However they are worded, all statements below give machine-learned estimates of the named method's results, not calculations or measurements. Some random noise has been added.

The entry for interstitial Al next to interstitial Fe in zinc-blende SiGe (F-43m, an ordered alloy) records the estimated HSE06 association energy (neutral defects, positive if bound) as 1.7 eV.
We consider substitutional As neighboring a Na interstitial in Si, for which the estimated HSE06 binding energy (positive if they attract) (between neutral defects) is 0.1 eV.
With exchange and correlation described by estimated HSE06, the binding energy of the added interstitial for the Fe interstitial trapped by a vacancy decorated with three Te on adjacent substitutional sites in Si-I (remark: all defects neutral) is 1.1 eV.
Estimated total binding energy (neutral cluster relative to all its separate neutral parts, positive if bound) for a vacant site bordered by two S and one Te in substitutional positions in diamond-cubic Ge (#227) (estimated HSE06): 6.5 eV.
The estimated HSE06 result for the E_bind (positive means attraction) for neutral defects of the complex formed by substitutional fluorine on the silicon site and substitutional strontium on the germanium site (F(Si)–Sr(Ge)) in zinc-blende Si0.5Ge0.5 (ordered arrangement of the alloy atoms) is about 3.85 eV.
For the complex formed by a H-for-Ge substitution and vanadium in an interstitial position in zinc-blende Si0.5Ge0.5 (ordered alloy phase), the binding energy (positive if they attract) (between neutral defects) at the estimated HSE06 level of theory is about 3.3 eV.
The complex binding energy (neutral pair from neutral constituents, positive if bound) for a Co–Au defect pair (Co_{Ge}–Au_{i}) in diamond-cubic Ge (Fd-3m), according to estimated HSE06, is about 1.5 eV.
Based on estimated HSE06, the pair binding energy for neutral pair from neutral constituents (positive if bound) for F on Ge's site next to Y on Ge's site in zinc-blende SiGe (F-43m, an ordered alloy) is estimated at about 3.38 eV.
According to estimated HSE06, the interstitial detachment energy (cost of moving the added interstitial far from the cluster, all species neutral) for a vacancy whose nearest neighbours include two In in Si-I after capturing a single O interstitial equals 2.00 eV.
If estimated HSE06 is used for C at an interstitial site held at a vacant site bordered by four Ga in substitutional positions in Si, the resulting trap binding energy (last interstitial only, all species neutral, positive if trapped) is 3.9 eV.
Here the neutral-interstitial binding energy for the complex formed when interstitial Au joins the dopant-decorated vacancy In3V in Ge is given by estimated HSE06 as about 3.1 eV.
Estimated HSE06 | the Cl interstitial added to a monovacancy with four C substituted in its first shell in germanium (Ge) (remark: all defects neutral) | incremental interstitial binding energy | about 4.02 eV
